# Machine-learning estimates for possibly hypothetical materials (not calculations)

- La1 O6 Sc1 U1 [P1̄, #2]: ML-r²SCAN predicted band gap 2.23 eV